The numbers that follow are not calculations or measurements: all are machine-learned estimates of what the specified method would give. Some random noise has been added.

The ML-estimated HSE06 pair dissociation energy (energy needed to split the neutral pair into isolated neutral defects) for the La-on-Si substitution with a single Co interstitial as its nearest neighbour in SiGe is about 1.82 eV.
The value we adopt for the ML-estimated HSE06 defect-defect binding energy of Sr occupying one Si site and substitutional P on the Si site on neighbouring sites in Si (remark: all defects neutral) is 2.2 eV.
If you need the binding energy (drop in energy from two distant neutral defects to one neutral pair) for a single S atom replacing Ge and an extra Au atom between lattice sites on neighbouring sites in SiGe (F-43m), ML-estimated HSE06 gives about 1.68 eV.
If you need the binding energy (neutral pair relative to its separate neutral parts, positive if bound) for SiGe with the Ca-on-Ge substitution sitting right next to Li substituting for Ge, ML-estimated HSE06 gives about 3.1 eV.
Based on ML-estimated HSE06, the pairwise binding energy for SiGe, ordered as zinc blende (the real alloy is random) containing one Pd atom in an interstitial position and the Cd-on-Ge substitution as nearest neighbours (remark: all defects neutral) is estimated at 2.0 eV.
Our ML-estimated HSE06 estimate of the incremental interstitial binding energy for the complex formed when a single H interstitial joins a vacancy with three Zn on neighbouring lattice sites in germanium (remark: all defects neutral) is 2.40 eV.
For a system consisting of a vacancy on the Ge sublattice with the Pt_Ge substitutional defect as its nearest neighbour in SiGe, ordered as zinc blende (the real alloy is random), the ML-estimated HSE06 pair binding energy (neutral charge states, negative if unbound) is 1.9 eV.
The ML-estimated HSE06 result for the full dissociation energy (cost of separating the cluster into a vacancy and individual dopants, all neutral) of a single Sn2SeV defect in Si (Fd-3m) is 4.54 eV.
The table lists the ML-estimated HSE06 pair stabilization energy (energy saved by combining two neutral defects into a neutral complex) for a single B interstitial with Al at a site normally held by Ge as its nearest neighbour in germanium as 0.7 eV.
Here the interstitial binding energy (relative to the existing neutral cluster and a distant neutral interstitial, positive if bound) for a vacancy whose nearest neighbours include two Se in silicon after capturing interstitial Ni is given by ML-estimated HSE06 as about 2.2 eV.
Using ML-estimated HSE06, we find that the sequential binding energy (energy with which the preformed neutral cluster holds one further neutral interstitial) for Nb at an interstitial site bound to the dopant-decorated vacancy Ga3V in Si is 1.6 eV.
Going by ML-estimated HSE06, the neutral-state binding energy for Bi on a host lattice site adjacent to Al at an interstitial site in Ge (Fd-3m) should be about 0.2 eV.
Applied to an extra Na atom between lattice sites immediately neighbouring Bi on the Ge sublattice in germanium, ML-estimated HSE06 gives the pair dissociation energy (energy needed to split the neutral pair into isolated neutral defects) as 0.2 eV.
For a system consisting of substitutional Mn on the Ge site and a single Zr atom replacing Ge on neighbouring sites in SiGe, the ML-estimated HSE06 pair dissociation energy (energy needed to split the neutral pair into isolated neutral defects) is 0.9 eV.
Property: pair stabilization energy (energy saved by combining two neutral defects into a neutral complex); system: a complex of S at a site normally held by Si and Br on a host lattice site at nearest-neighbour separation in Si (Fd-3m); ML-estimated HSE06 value: 2.7 eV.
The ML-estimated HSE06 data give the pair binding energy for the Se-on-Si substitution in the first coordination shell of a single Sc interstitial in silicon (remark: all defects neutral) as 1.0 eV.
At the ML-estimated HSE06 level, the defect-pair binding energy (all species neutral, positive for attraction) for SiGe containing Au substituting for Si and Sr occupying one Si site as nearest neighbours is 1.2 eV.
